- AlGaAs2(001) [zincblende (100)] deposited on SrMoO4(101): ML-r2SCAN+rVV10 with HSE06 band edges hole barrier from the film into the substrate 3.91 eV
- In2Si2O7(110) deposited on tetragonal BaTiO3(100): ML-r2SCAN+rVV10 with HSE06 band edges hole barrier from the film into the substrate -1.13 eV
- BaHI(001) deposited on CuInSe2(110): ML-r2SCAN+rVV10 with HSE06 band edges hole barrier from the film into the substrate -0.84 eV
- WS2(0001) deposited on TiO2(100) [P42/mnm]: ML-r2SCAN+rVV10 with HSE06 band edges hole barrier from the film into the substrate 2.70 eV
- LiO(11-20) deposited on ZrSe3(001), lattice match 2: ML-r2SCAN+rVV10 with HSE06 band edges hole barrier from the film into the substrate -0.65 eV
- Pnma Sr3SiO(010) on P4/nmm SnO(001): ML-r2SCAN+rVV10 with HSE06 band edges hole barrier from the film into the substrate 0.53 eV
- Pnma LaCrO3(001) on Fm-3m MgSe(100): ML-r2SCAN+rVV10 with HSE06 band edges hole barrier from the film into the substrate -1.45 eV
- BaZrN2(001) deposited on LaN(100): ML-r2SCAN+rVV10 with HSE06 band edges hole barrier from the film into the substrate -0.50 eV
- R-3c LaAlO3(01-12) on Pnma SrY2O4(001): ML-r2SCAN+rVV10 with HSE06 band edges hole barrier from the film into the substrate 0.72 eV
- CaPdF6(01-12) deposited on WSe2(0001), lattice match 2: ML-r2SCAN+rVV10 with HSE06 band edges hole barrier from the film into the substrate -3.78 eV
- Th3N4(0001) deposited on hexagonal MoTe2(0001): ML-r2SCAN+rVV10 with HSE06 band edges hole barrier from the film into the substrate 0.29 eV
- Ga2Se3(010) deposited on BiOCl(001): ML-r2SCAN+rVV10 with HSE06 band edges hole barrier from the film into the substrate 2.71 eV
- Mg2Ge(111) deposited on rhombohedral InSe(0001): ML-r2SCAN+rVV10 with HSE06 band edges hole barrier from the film into the substrate 1.44 eV
- Ca2Al2O5(010) deposited on Ca3BiN(110), lattice match 2: ML-r2SCAN+rVV10 with HSE06 band edges hole barrier from the film into the substrate -4.25 eV
- SnO2(110) deposited on BiOCl(001): ML-r2SCAN+rVV10 with HSE06 band edges hole barrier from the film into the substrate -0.39 eV
- BaF2(110) deposited on YBO3(100): ML-r2SCAN+rVV10 with HSE06 band edges hole barrier from the film into the substrate -2.46 eV
- PtP2(100) deposited on CdCN2(11-20): ML-r2SCAN+rVV10 with HSE06 band edges hole barrier from the film into the substrate 1.07 eV
- R-3m Ge4As2Te7(0001) on P4/nmm SnO(001): ML-r2SCAN+rVV10 with HSE06 band edges hole barrier from the film into the substrate 0.07 eV
- t-ZrO2(100) deposited on InBr(010): ML-r2SCAN+rVV10 with HSE06 band edges hole barrier from the film into the substrate -3.11 eV
- P-3m1 CaI2(0001) on Fm-3m CaF2(111): ML-r2SCAN+rVV10 with HSE06 band edges hole barrier from the film into the substrate 2.76 eV
- CaS(100) deposited on cubic GaN(110): ML-r2SCAN+rVV10 with HSE06 band edges hole barrier from the film into the substrate 0.17 eV
- PbI2(0001) [4H polytype] deposited on BaAu2P4(001): ML-r2SCAN+rVV10 with HSE06 band edges hole barrier from the film into the substrate -1.62 eV
- Ba3GeO(010) deposited on CuGaS2(101): ML-r2SCAN+rVV10 with HSE06 band edges hole barrier from the film into the substrate 1.41 eV
- cubic CuI(110) deposited on As2S3(010): ML-r2SCAN+rVV10 with HSE06 band edges hole barrier from the film into the substrate 1.27 eV
- Fmmm Cs2P3(111) on Pnma SrY2O4(100), fit 2: ML-r2SCAN+rVV10 with HSE06 band edges hole barrier from the film into the substrate 2.30 eV
- V2MoO8(010) deposited on MnPS3(001), lattice match 2: ML-r2SCAN+rVV10 with HSE06 band edges hole barrier from the film into the substrate -1.06 eV
- AlInN2(110) [wurtzite (10-10)] deposited on WSe2(0001): ML-r2SCAN+rVV10 with HSE06 band edges hole barrier from the film into the substrate -0.61 eV
- ZnGa2O4(111) deposited on SiO2(001) [I-42d], lattice match 2: ML-r2SCAN+rVV10 with HSE06 band edges hole barrier from the film into the substrate 1.09 eV
- ZnGa2Se4(100) deposited on XeF2(110): ML-r2SCAN+rVV10 with HSE06 band edges hole barrier from the film into the substrate 1.24 eV
- Ta2O5(111) deposited on CaMg2N2(0001): ML-r2SCAN+rVV10 with HSE06 band edges hole barrier from the film into the substrate -2.82 eV
- CdF2(111) deposited on KLaO2(0001): ML-r2SCAN+rVV10 with HSE06 band edges hole barrier from the film into the substrate -4.60 eV
- Pnma Sb2Se3(101) on Fm-3m NaF(100), fit 2: ML-r2SCAN+rVV10 with HSE06 band edges hole barrier from the film into the substrate 2.84 eV